Properties predicted by machine learning for materials that may not exist (not calculations).

When the (011) surface of orthorhombic ScTa2B4 (No. 71) is calculated with ML-r²SCAN, the WF is 3.75 eV.
When the (10-11) surface of trigonal CaLaAgF6 (No. 143) (from the bulk band edges) is calculated with ML-HSE06, the E_vac − E_VBM is 7.72 eV.
We ran ML-r²SCAN on the (110) surface of cubic Ca3Ir4In4 (No. 217) and found that its specific surface energy is 1.13 J m⁻².
When tetragonal TiTa4Mo5 (No. 123) is calculated with ML-r²SCAN, the bulk modulus K is 225 GPa.
When trigonal Nd3Ca11B4 (No. 164) is calculated with ML-r²SCAN, the bare plasma frequency ω_pl is 1.81 eV.
We ran an ML model of a learned potential on Te0.65Y0.15Mg0.11La0.09O0.94N0.55 glass and found that its dens. is 4.91 g/cm³.
We ran ML-r²SCAN on ScNbOs2 (P4/mmm) and found that its estimated band gap E_g is 0.00 eV.
When cubic HfFeRuSi (No. 216) (temperature: 300) is calculated with ML-r²SCAN, the mean κ_lat at room temperature with no phonon–isotope scattering (r2SCAN phonon BTE) is 17.5 W/m·K.
When I41/amd TbPO4(100) on F-43m InP(111)B, fit 2 is calculated with ML-r²SCAN+rVV10 with HSE06 band edges (remark: 4f levels left out), the VBO (TbPO4 − InP) is -3.79 eV.
When amorphous Sb60S27Te13 is calculated with ML-r²SCAN with HSE06's shift (remark: a learned potential made the glass; this method failed a lab check), the estimated Tauc gap is 0.49 eV.
We ran ML-r²SCAN+U and HSE06 on triclinic HfFeSnO6 (No. 1) and found that its high-frequency relative permittivity is 5.47.
When the point defect V_Cd[0] in rhombohedral CdAlPSe (No. 160) (Cd-rich limit) is calculated with ML-r²SCAN, the formation enthalpy is 3.11 eV.
When monoclinic ZrTa2C3 (No. 15) is calculated with ML-r²SCAN, the estimated band gap E_g is 0.00 eV.
We ran ML-r²SCAN+rVV10 with HSE06 band edges on a MgWO4 (110)/Ca2Si (001) heterostructure and found that its VBO (MgWO4 − Ca2Si) is -4.54 eV.
When the junction between Sr0.5Ca0.5Zr0.25Ti0.75O3 and LaxBi1−xScO3 (x = 0.5), (001) orientation, at the in-plane lattice constant of CaZr0.5Ti0.5O3 is calculated with an ML model of a dielectric-dependent hybrid with spin–orbit coupling (remark: this method failed a lab check), the CBO (La0.5Bi0.5ScO3 − Sr0.5Ca0.5Zr0.25Ti0.75O3) is 0.84 eV.
We ran ML-r²SCAN+rVV10 on the (121) surface of monoclinic Cs2NdScS4 (No. 13) and found that its specific surface energy is 0.45 J m⁻².
When TlAcTe2 (R-3m) is calculated with ML-HSEsol, the total (electronic + ionic) dielectric constant is 18.2.
We ran ML-r²SCAN+rVV10 on monoclinic Si7TePd8Se8S16 (No. 12) and found that its bulk modulus K is 26.0 GPa.
We ran ML-r²SCAN on amorphous K59Si41 oxide (remark: a learned potential made the glass) and found that its static dielectric constant is 6.92.
We ran ML-r²SCAN+rVV10 on the ZrN (001) (rock salt structure)–Tl (0001) interface (remark: this method failed a lab check) and found that its work of separation W_sep is 1.17 J m⁻².
We ran ML-HSE06 on triclinic TiB4S2N4 (No. 2) and found that its estimated band gap E_g is 1.17 eV.
When monoclinic Li2Ru(OH)6 (No. 14) (temp. 300 K) is calculated with ML-r²SCAN, the monoisotopic lattice thermal conductivity is 4.2 W/m·K.
When amorphous Sc39Ti38Si23 oxide is calculated with an ML model of a learned potential, the dens. is 3.61 g/cm³.
When the (104) surface of tetragonal Co5Al4Ge (No. 123) is calculated with ML-RPBE, the E_ad of H using RPBE is -0.49 eV.